Q: What does ML-DFT-PBEsol give for Ti₇Hf₂LaO₁₅ (space group P6̄2m)?
A: The K0 is 178 GPa.

Task: estimate the ML-r2SCAN+rVV10 result for Ni₅AsTe₂ (space group I4/mmm).
Answer: K0 50.6 GPa

Q: What does ML-DFT-PBEsol give for Mn2ZnAl (space group P-3m1)?
A: The K0 is 148 GPa.

Task: estimate the ML-r2SCAN+U result for NH₄V₃O₇ (space group P1̄).
Answer: K0 74 GPa